# Neural-network predictions for real and hypothetical materials

With ML-r2SCAN with HSE06 band edges, we obtain for Sr vacancy in Sr2GaAsO6 in P21/c (in the growth that favours it most) (remark: further charges may be stable) a formation energy with Fermi level in mid gap of 3.09 eV.
Calculations on AlCuRhZr in F-43m with ML-DFT-r2SCAN yield a predicted band gap of 0.00 eV.
Calculations on non-crystalline 68.7SiO2-22.7Al2O3-8.6CaO (mol%) with ML-r2SCAN+rVV10 (remark: a learned potential made the glass) yield a formation energy of -3.07 eV/atom.
Calculations on K4O3 in I4_1/amd (temperature: 300 K) with ML-DFT-r2SCAN yield an isotopically pure lattice thermal conductivity of 1.71 W/(m K).